# Approximate values from a learned model for real and hypothetical materials

ML-r²SCAN gives N in Ru at 800 K a free energy of solute segregation to grain boundaries of -1.10 eV.
ML-r²SCAN predicts that oxygen in nickel at 500 K has a free energy of solute segregation to grain boundaries of -1.32 eV.
ML-r²SCAN gives Nb in Al at 800 K a free energy of solute segregation to grain boundaries of -0.36 eV.
ML-r²SCAN gives sulfur in platinum at 550 K a free energy of solute segregation to grain boundaries of -1.23 eV.
ML-r²SCAN predicts that arsenic in molybdenum at 650 K has a free energy of solute segregation to grain boundaries of -1.22 eV.
ML-r²SCAN gives hydrogen in aluminum at 400 K a free energy of solute segregation to grain boundaries of -0.23 eV.
ML-r²SCAN predicts that niobium in cobalt at 900 K has a free energy of solute segregation to grain boundaries of -0.53 eV.
ML-r²SCAN gives technetium in copper at 900 K a free energy of solute segregation to grain boundaries of -0.29 eV.
ML-r²SCAN gives thallium in copper at 850 K a free energy of solute segregation to grain boundaries of -0.72 eV.
ML-r²SCAN predicts that palladium in hexagonal close-packed cobalt at 850 K has a free energy of solute segregation to grain boundaries of -0.26 eV.
ML-r²SCAN predicts that sulfur in tungsten at 800 K has a free energy of solute segregation to grain boundaries of -2.89 eV.
ML-r²SCAN gives sodium in silver at 600 K a free energy of solute segregation to grain boundaries of -0.25 eV.
ML-r²SCAN gives zinc in platinum at 400 K a free energy of solute segregation to grain boundaries of -0.01 eV.
ML-r²SCAN predicts that tellurium in aluminum at 700 K has a free energy of solute segregation to grain boundaries of -1.08 eV.
ML-r²SCAN gives niobium in ruthenium at 500 K a free energy of solute segregation to grain boundaries of -0.33 eV.
ML-r²SCAN predicts that hydrogen in aluminum at 500 K has a free energy of solute segregation to grain boundaries of -0.20 eV.
ML-r²SCAN gives hafnium in platinum at 600 K a free energy of solute segregation to grain boundaries of -0.05 eV.
ML-r²SCAN gives chlorine in cobalt at 800 K a free energy of solute segregation to grain boundaries of -1.22 eV.
ML-r²SCAN predicts that tellurium in nickel at 550 K has a free energy of solute segregation to grain boundaries of -0.93 eV.
ML-r²SCAN predicts that tin in rhodium at 500 K has a free energy of solute segregation to grain boundaries of -0.55 eV.
ML-r²SCAN gives indium in palladium at 650 K a free energy of solute segregation to grain boundaries of -0.10 eV.
ML-r²SCAN predicts that bismuth in cobalt at 500 K has a free energy of solute segregation to grain boundaries of -1.07 eV.
ML-r²SCAN gives hydrogen in copper at 500 K a free energy of solute segregation to grain boundaries of -0.22 eV.
ML-r²SCAN predicts that iron in iridium at 800 K has a free energy of solute segregation to grain boundaries of -0.15 eV.
ML-r²SCAN gives magnesium in silver at 600 K a free energy of solute segregation to grain boundaries of -0.14 eV.
ML-r²SCAN gives F in Ag at 750 K a free energy of solute segregation to grain boundaries of -0.59 eV.
ML-r²SCAN predicts that palladium in hexagonal close-packed cobalt at 500 K has a free energy of solute segregation to grain boundaries of -0.26 eV.
ML-r²SCAN gives lithium in rhodium at 700 K a free energy of solute segregation to grain boundaries of -0.27 eV.
ML-r²SCAN predicts that mercury in cobalt at 750 K has a free energy of solute segregation to grain boundaries of -0.70 eV.
ML-r²SCAN predicts that antimony in copper at 800 K has a free energy of solute segregation to grain boundaries of -0.71 eV.
ML-r²SCAN predicts that chlorine in molybdenum at 900 K has a free energy of solute segregation to grain boundaries of -2.19 eV.
ML-r²SCAN predicts that manganese in silver at 650 K has a free energy of solute segregation to grain boundaries of -0.01 eV.